A fitted model's guesses (not simulated directly).

Within ML-HSE06 with spin–orbit coupling, the InAs₀.₈₁₂₅P₀.₁₈₇₅–Al₀.₆₈₇₅Ga₀.₃₁₂₅As₀.₃₁₂₅Sb₀.₆₈₇₅ heterointerface on GaSb(001) (remark: this method failed a lab check) is found to have an Ec(Al₀.₆₈₇₅Ga₀.₃₁₂₅As₀.₃₁₂₅Sb₀.₆₈₇₅) - Ec(InAs₀.₈₁₂₅P₀.₁₈₇₅) of 1.14 eV.

Within ML-HSE06 with spin–orbit coupling, In0.1875Al0.8125As/GaAs0.5Sb0.5 on ZnS0.8125Se0.1875(110) (remark: this method failed a lab check) is found to have an Ec(GaAs₀.₅Sb₀.₅) - Ec(In₀.₁₈₇₅Al₀.₈₁₂₅As) of 0.15 eV.

the GaAs₀.₆₈₇₅Sb₀.₃₁₂₅–AlAs heterointerface on InP₀.₅₆₂₅Sb₀.₄₃₇₅(001) was studied in ML-HSE06 with spin–orbit coupling (remark: this method failed a lab check), where its Ec(AlAs) - Ec(GaAs₀.₆₈₇₅Sb₀.₃₁₂₅) equals 0.46 eV.

Within ML-HSE06 with spin–orbit coupling, the GaAs₀.₅₆₂₅P₀.₄₃₇₅–Al₀.₆₈₇₅Ga₀.₃₁₂₅As₀.₁₂₅P₀.₈₇₅ heterointerface on AlAs₀.₆₈₇₅P₀.₃₁₂₅(001) (remark: this method failed a lab check) is found to have an Ec(Al₀.₆₈₇₅Ga₀.₃₁₂₅As₀.₁₂₅P₀.₈₇₅) - Ec(GaAs₀.₅₆₂₅P₀.₄₃₇₅) of -0.43 eV.

the Ge–AlAs₀.₈₇₅P₀.₁₂₅ heterointerface on GaAs(001) was studied in ML-HSE06 with spin–orbit coupling (remark: this method failed a lab check), where its Ec(AlAs₀.₈₇₅P₀.₁₂₅) - Ec(Ge) equals -0.08 eV.

the In₀.₈₁₂₅Ga₀.₁₈₇₅As–In₀.₉₃₇₅Al₀.₀₆₂₅As heterointerface on In₀.₂₅Al₀.₇₅As(110) was studied in ML-HSE06 with spin–orbit coupling (remark: this method failed a lab check), where its Ec(In₀.₉₃₇₅Al₀.₀₆₂₅As) - Ec(In₀.₈₁₂₅Ga₀.₁₈₇₅As) equals 0.05 eV.

Within ML-HSE06 with spin–orbit coupling, In0.4375Ga0.5625As0.25P0.75/ZnSe on InP(001) (remark: this method failed a lab check) is found to have an Ec(ZnSe) - Ec(In₀.₄₃₇₅Ga₀.₅₆₂₅As₀.₂₅P₀.₇₅) of 0.21 eV.

Within ML-HSE06 with spin–orbit coupling, In0.25Ga0.75As/Al0.625Ga0.375As0.6875P0.3125 on InP0.8125Sb0.1875(001) (remark: this method failed a lab check) is found to have an Ec(Al₀.₆₂₅Ga₀.₃₇₅As₀.₆₈₇₅P₀.₃₁₂₅) - Ec(In₀.₂₅Ga₀.₇₅As) of 0.54 eV.